Estimates from a network trained on simulations for known or invented materials (not calculations)

We ran ML-HSE06 hybrid DFT on Fe8Al7CuO16 in R-3m and found that its estimated band gap is 1.71 eV. We ran ML-HSE06 hybrid DFT on monoclinic F₂N₃ScZr₂ in #15 and found that its estimated band gap is 2.73 eV. When orthorhombic Ca₂GaTe₅Y in #36 is calculated with ML-HSE06 hybrid DFT, the estimated band gap is 1.22 eV. When monoclinic Al₃FeZr₂ in #12 is calculated with ML-HSE06 hybrid DFT, the estimated band gap is 0.00 eV.